Estimated by a model fitted to DFT

crystal	functional	remark	work of separation [J/m²]
P-6m2 NbN(10-12) on I41/amd HfSiO4(110)	ML-estimated r2SCAN+rVV10	this method failed a lab check: work of separation	2.2
Au(111)/AgCoO2(0001) junction	ML-estimated r2SCAN+rVV10	this method failed a lab check: work of separation	2.2
LaRu2(111)/NbIr3(100) junction	ML-estimated r2SCAN+rVV10	-	3.7
bcc W(110)/BaPbO3(001) junction	ML-estimated r2SCAN+rVV10	this method failed a lab check: work of separation	4.2
HfB2(0001)/ScB2(0001) junction	ML-estimated r2SCAN+rVV10	-	9.1
PdCu3(100)/ferroelectric orthorhombic ZrO2(100) junction	ML-estimated r2SCAN+rVV10	this method failed a lab check: work of separation	1.3
Nb3B2(111)/tetragonal GeO2(101) junction	ML-estimated r2SCAN+rVV10	this method failed a lab check: work of separation	4.2
P63/mmc Ti2AlN(10-10) on P4/mmm CoPt(001)	ML-estimated r2SCAN+rVV10	-	3.1